Machine-learning estimates, not calculations

## ordered Hf0.5Zr0.5O2 [Pc], substitutional scandium on the zirconium site complexed with substitutional gallium on the hafnium site, ordered arrangement of the alloy atoms
ML-estimated HSE06 results
remark: shallow levels aren't counted
(0/+) level relative to the valence band maximum: 0.57 eV

## rutile GeO2 [P42/mnm], interstitial lithium atom complexed with substitutional carbon on the germanium site
ML-estimated HSE06 results
E_bind (isolated defects minus complex) for (C_Ge-Li_i)^+ formed from C_Ge^0 + Li_i^+: 0.7 eV

## rutile SnO2 [P42/mnm], Fe on Sn's site next to Ga on Sn's site
ML-predicted HSE06 results
E_bind (isolated defects minus complex) for (Fe_Sn-Ga_Sn)^+ formed from Fe_Sn^+ + Ga_Sn^0: 0.65 eV

## zinc blende GaAs [F-43m], interstitial nitrogen atom complexed with substitutional selenium on the arsenic site
ML-predicted HSE06 results
E_bind (isolated defects minus complex) for neutral pair from neutral constituents: 1.33 eV

## 2H-WS2, vacancy on the sulfur sublattice complexed with substitutional silicon on the tungsten site
ML-predicted HSE06 results
E_bind (isolated defects minus complex) for (Si_W-V_S)^2- formed from Si_W^2- + V_S^0: 0.4 eV

## HfO2 [P21/c], Cr migration by the interstitial mechanism, monoclinic, charge +1
ML-predicted HSE06 results
migration barrier: 2.88 eV

## bixbyite In2O3 [Ia-3], substitutional niobium on the indium site complexed with substitutional calcium on the indium site
estimated HSE06 results
E_bind (isolated defects minus complex) for (Ca_In-Nb_In)^+ formed from Ca_In^- + Nb_In^2+: 1.01 eV

## monoclinic ZrO2 [P21/c], substitutional tungsten on the zirconium site complexed with substitutional barium on the zirconium site
ML-HSE06 results
remark: shallow levels aren't counted
(0/2+) level relative to the valence band maximum: 1.11 eV

## SiC [P63mc], migration of the As_C–V_C pair, 4H, q=+1
ML-estimated r2SCAN results
migration barrier: 5.13 eV

## ZnTe [F-43m], interstitial palladium diffusion, zinc-blende, q=0
estimated HSE06 results
migration barrier: 0.34 eV

## ZnS [F-43m], migration of the N_S–V_S pair, zinc-blende, q=-1
ML-HSE06 results
migration barrier: 2.68 eV

## fluorite CaF2, interstitial vanadium atom complexed with substitutional oxygen on the fluorine site
ML-HSE06 results
E_bind (isolated defects minus complex) for neutral pair from neutral constituents: 4.34 eV